# Approximate values from a learned model for real and hypothetical materials (not simulated directly)

Crystal  Functional  Remark  Formation energy [eV/atom]
a-(SiO2)0.773(Al2O3)0.227  ML-r²SCAN  a learned potential made the glass  -2.96
amorphous Sb56La33Sc11 oxide  ML-r²SCAN  a learned potential made the glass  -2.54
a-Si0.54Y0.37Ti0.09O1.58N0.16  ML-r²SCAN  a learned potential made the glass  -3.09
a-Si0.9Ta0.1O1.16N0.6  ML-r²SCAN  a learned potential made the glass  -2.16
amorphous Ga74V26 oxide  ML-r²SCAN  a learned potential made the glass  -2.38
amorphous Mg34Si33Al33 oxide  ML-r²SCAN  a learned potential made the glass  -2.99
a-(La2O3)0.538(Sc2O3)0.171(SiO2)0.291  ML-r²SCAN  a learned potential made the glass  -3.47
a-Ge28As12Te25Se35 (at.%)  ML-r2SCAN+D3  a learned potential made the glass  -0.04
a-Si0.46La0.39Al0.15O1.11N0.41  ML-r²SCAN  a learned potential made the glass  -2.76
amorphous Ge21Si11Te50Se18  ML-r2SCAN+D3  a learned potential made the glass  -0.04
a-(SiO2)0.701(Ta2O5)0.162(Sc2O3)0.136  ML-r²SCAN  a learned potential made the glass  -3.06
silicon aluminum oxynitride glass (Al/(Si+Al) = 0.08, N/(N+O) = 0.27)  ML-r²SCAN  a learned potential made the glass  -2.32
amorphous Sb89Sc7Ti4 oxide  ML-r²SCAN  a learned potential made the glass  -1.90
amorphous Si38La36Al26 oxide  ML-r²SCAN  a learned potential made the glass  -3.31
a-Al0.64Si0.36O1.29N0.26  ML-r²SCAN  a learned potential made the glass  -2.68
a-Ge4Si16As36S44 (at.%)  ML-r2SCAN+D3  a learned potential made the glass  -0.27
a-Si0.8Al0.13Ti0.07O0.99N0.63  ML-r²SCAN  a learned potential made the glass  -2.13
amorphous Si84Mg16 oxynitride with 18% N  ML-r²SCAN  a learned potential made the glass  -2.52
amorphous La37Ti35Si28 oxide  ML-r²SCAN  a learned potential made the glass  -3.30
a-Si0.87La0.08Mg0.05O1.25N0.44  ML-r²SCAN  a learned potential made the glass  -2.42
a-As22Te47Se31 (at.%)  ML-r2SCAN+D3  a learned potential made the glass  0.07
a-(TiO2)0.673(SiO2)0.306(Y2O3)0.02  ML-r²SCAN  a learned potential made the glass  -2.94
amorphous Ge93Sc7 oxynitride with 15% N  ML-r²SCAN  a learned potential made the glass  -1.92
a-(Ga2O3)0.75(Ta2O5)0.25  ML-r²SCAN  a learned potential made the glass  -2.48